Surrogate-model predictions

zirconium silicate (I41/amd), magnesium–hydrogen complex (Mg_Si–H_i)
functional: ML-predicted HSE06
E_bind for neutral pair from neutral constituents (energy cost of separating the pair): 5.52 eV

3C-gallium phosphide, yttrium–vacancy complex (Y_Ga–V_P)
functional: surrogate HSE06
remark: shallow levels aren't counted
E(+/−) - E_VBM: 1.1 eV